Task: estimate the ML-r²SCAN, quasi-harmonic to first order result for ScVPtSn (F-43m).
Answer: mean linear thermal expansion at 300 K by r2SCAN 10.9 10⁻⁶/K

Task: estimate the ML-r²SCAN+rVV10 with HSE06 band edges result for monolayer WSSe (S side down) on Sn(101) (remark: this method failed a lab check).
Answer: electron barrier 0.53 eV

Q: What does ML-r²SCAN+rVV10 with HSE06 band edges give for single-layer HfSe2 supported on Al(100) (remark: this method failed a lab check)?
A: The electron barrier is 0.26 eV.

Task: estimate the ML-r2SCAN meta-GGA result for La at infinite dilution in body-centered cubic titanium.
Answer: heat of solution from its element 1.64 eV

Task: estimate the ML-r²SCAN+rVV10 with HSE06 band edges result for single-layer PtS2 supported on VTe2 (remark: this method failed a lab check).
Answer: electron barrier 0.74 eV

Task: estimate the ML-r2SCAN meta-GGA result for Be3Ru on top of a-HfO2 (remark: a learned potential made the glass; this method failed a lab check).
Answer: effective work function 3.61 eV

Task: estimate the ML-r²SCAN with HSE06 band edges result for W5Si3 deposited on AlGaN2(000-1) (remark: this method failed a lab check).
Answer: electron barrier 1.09 eV

Task: estimate the ML-r2SCAN meta-GGA result for K5Sc3F14 (P4/mnc).
Answer: shear modulus 20.5 GPa

Q: What does ML-r2SCAN meta-GGA give for the (110) surface of LaNiAl (Pnma)?
A: The work function is 3.05 eV.

Task: estimate the ML-r²SCAN+rVV10 result for cubic CoGa(111) deposited on tetragonal SrWO4(001), coincidence cell 2 (remark: this method failed a lab check).
Answer: work of separation 1.00 J/m²

Q: What does ML-r2SCAN meta-GGA give for Cu at infinite dilution in bcc elemental tantalum?
A: The heat of solution from its element is 0.69 eV.

Task: estimate the ML-r2SCAN meta-GGA result for KBPO4F (I4/m) (for T = 300 K).
Answer: isotopically pure lattice thermal conductivity 2.37 W/(m K)

Q: What does ML-r²SCAN+rVV10 give for Cs2AuIn3Te6 (C2/c)?
A: The mean lattice thermal conductivity with one isotope of each element at 300 K by the Boltzmann equation in r2SCAN is 0.249 W/(m K).

Q: What does ML-r²SCAN+rVV10 give for VMoTe2Cl6O3F7 (Pm)?
A: The electron effective mass is 15.7 m_e.

Q: What does ML-r²SCAN+rVV10 give for Sc10GaAg4Sb3PtS4 (P4/mmm)?
A: The shear modulus is 43.5 GPa.

Q: What does ML-r²SCAN with HSE06's shift give for amorphous Ta74La18Co8 oxynitride with 50% N (remark: a learned potential made the glass; this method failed a lab check)?
A: The estimated Tauc gap is 3.22 eV.

Q: What does ML-r2SCAN meta-GGA give for an amorphous SiO2–HfO2 dielectric stack incorporating a layer of Tb–C–O with cation fractions of 75% Tb and 25% C (remark: a learned potential made the glass; this method failed a lab check; the HfO2 is largely crystalline)?
A: The threshold shift is -0.401 V.

Task: estimate the ML-r²SCAN with HSE06's shift result for a-AlBSiON (21.9 at.% Al, 20.1 at.% B, 2.7 at.% Si, 28.7 at.% O and 26.5 at.% N) (remark: a learned potential made the glass; this method failed a lab check).
Answer: estimated Tauc gap 4.92 eV

Task: estimate the ML-r²SCAN+rVV10 result for ZnCrF5 (P-1).
Answer: electron effective mass 1.89 m_e

Task: estimate the ML-r2SCAN meta-GGA result for Ni2Mn9 (P21/c) (remark: without LO-TO splitting).
Answer: highest zone-center phonon 279 cm-1

Task: estimate the ML-r2SCAN meta-GGA result for NaCaEu2Mn2H12 (P-3m1) (remark: without LO-TO splitting).
Answer: highest zone-center phonon 1680 cm-1

Task: estimate the ML-r²SCAN+rVV10 result for Ni(111) on Al-ended AlB2(0001) (aluminium diboride structure) (remark: this method failed a lab check).
Answer: work of separation 4.10 J/m²

Q: What does ML-r²SCAN+rVV10 with HSE06 band edges give for single-layer Bi2Te3 supported on RuAl(110) (remark: this method failed a lab check)?
A: The electron barrier is -0.53 eV.

Task: estimate the ML-r2SCAN meta-GGA result for the (110) surface plane of CaAs2 (Pna21).
Answer: surface energy 0.52 J/m2

Task: estimate the ML-r²SCAN+D4 result for DyOBr (P4/nmm) (temperature: 300).
Answer: mean lattice thermal conductivity with one isotope of each element at 300 K by the Boltzmann equation in r2SCAN 6.4 W/(m K)

Task: estimate the ML-r²SCAN with hybrid band edges result for amorphous Hf0.9Zr0.1O2 on 4H-SiC (remark: a learned potential made the glass; this method failed a lab check).
Answer: electron barrier 0.82 eV

Task: estimate the ML-r²SCAN+rVV10 result for ordered CuTe0.1875Se0.0625S0.75 (R3m) (remark: without LO-TO splitting).
Answer: highest zone-center phonon 363 cm-1

Task: estimate the ML-r²SCAN+rVV10 result for La21HoAl7AgSe44 (Pmc21).
Answer: formation energy -1.98 eV/atom

Task: estimate the ML-r2SCAN meta-GGA result for a neutral P vacancy in Sr2Ca2SiP6Pd13 (Cmcm) (μ_P at the P-rich limit).
Answer: formation energy 2.06 eV

Q: What does ML-HSE06 hybrid DFT give for P on N's site in Zn2InNS2 (Cmc21) (remark: further charges may be stable)?
A: The transition level above valence band (0/-1) is 2.60 eV.

Q: What does ML-r²SCAN+rVV10 with HSE06 band edges give for cubic SrTiO3(110) covered by cubic Fe(111) (remark: this method failed a lab check)?
A: The electron barrier is 0.21 eV.

Task: estimate the ML-r2SCAN meta-GGA result for C20H17NO (P-1).
Answer: electron effective mass 6.3 m_e